amorphous Nb-Se-Si (32 at.% Se and 31 at.% Si, balance Nb); ML-r2SCAN with HSE06's shift (remark: a learned potential made the glass; this method failed a lab check); predicted Tauc band gap: 2.16 eV
amorphous NbSiON (30.04 at.% Nb, 0.93 at.% Si, 53.15 at.% O and 15.88 at.% N); ML-r2SCAN with HSE06's shift (remark: a learned potential made the glass; this method failed a lab check); predicted Tauc band gap: 3.33 eV